Estimates, from a fitted model

Columns: ML-estimated lattice constant a [Angstrom]; ML-estimated bulk modulus K [GPa]; ML-estimated CTE [10⁻⁶/K]; ML-estimated mean atomic volume [Å³]; ML-estimated formation enthalpy [eV/atom]
Sc₀.₆Al₀.₄AgGe (P-62m) 7.49 101 15 17.83 -0.44
Ga₆Pr (P4/nbm) 5.600 69 17 19.89 -0.38
Sr2CuTe0.84W0.16O6 (I4/m) 5.427 129 11 12.46 -2.2
LaSiSn (P6₃mc) 4.453 66 13 25.5 -0.67
Pt₃Ga₃Zn (Ia-3d) 8.10 163 12 15.39 -0.63
SrCuWO (P4/nmm) 4.186 106 11 16.94 -1.1
Pt₂InLa (P6₃/mmc) 4.690 103 12 21.8 -0.9
Sc₆Sb₂Ru (P-62m) 7.89 78 12 21.9 -0.79
Ga₂S₃H₆O₁₂ (R3c) 8.77 30.5 21 10.57 -1.4
BaFeTe2 (P4/mmm) 5.272 33.2 15 31.7 -1.0
Ru₀.₉₈Br₀.₀₂S₁.₉ (Pa-3) 5.766 190 7.3 14.70 -0.70
Sr₃Cd₂As₄Cu₂ (P-3m1) 4.320 56 15 23.6 -0.79
Li0.9Sc0.76Hf0.24O2 (I41/amd) 6.129 124 13 10.43 -3.3
CsK2DyP2O8 (P-3m1) 5.783 51 20 15.87 -2.9
Ni₃Fe₀.₆₇Al₀.₃₃ (Pm-3m) 3.505 186 12 11.26 -0.21
TaAlFe₀.₁Ru₁.₉ (Fm-3m) 6.48 264 7.2 14.34 -0.71
CrKI₃ (P6₃cm) 9.51 15.1 30 37.1 -1.0
Mg3Bi4(OF)6 (I-43m) 6.86 86 12 13.51 -2.4
SrFe₄Bi₁₂ (Im-3) 9.84 59 18 26.0 -0.02
KCOBr2 (P42/m) 8.77 10.9 36 24.9 -1.2
NiNdSi₃ (I4mm) 4.183 112 12 16.79 -0.69
HoHg₀.₉₂P₀.₀₈Au (F-43m) 8.80 98 15 21.5 -0.72
NdAgZn₀.₉₉Be₀.₀₁P₂ (P-3m1) 4.157 75 12 20.1 -0.8
Te₂Tl (I4/mcm) 8.33 24.5 21 33.2 -0.16